ML-r²SCAN gives intermetallic Lu$_{4}$Ga$_{22}$Fe$_{2}$Cu (space group P-3) a cohesive energy of 3.45 eV per atom.